Neural-network predictions (not calculations).

Aluminum on the zinc site in Ba<sub>2</sub>ZnN<sub>2</sub> [I4/mmm, tetragonal] was studied in ML-HSE06 (remark: further charges may be stable), where its (0/+1) thermodynamic transition level above the valence band edge equals 0.97 eV.
Within ML-DD-RSH-CAM, a vacancy on the bromine sublattice in Cs<sub>12</sub>I<sub>3</sub>Br<sub>3</sub>N<sub>2</sub> [P3m1, trigonal] (remark: further charges may be stable) is found to have a (0/+1) thermodynamic transition level above the valence band edge of 1.91 eV.
Within ML-r2SCAN with HSE06 band edges, Hf on Al's site in AuSrAlSe3 [Cm] (remark: further charges may be stable) is found to have a (0/+1) thermodynamic transition level above the valence band edge of 1.04 eV.
Tungsten on the tantalum site in yttrium tantalate [P2/c, monoclinic] was studied in ML-r2SCAN with HSE06 band edges (remark: further charges may be stable), where its (0/+1) thermodynamic transition level above the valence band edge equals 3.87 eV.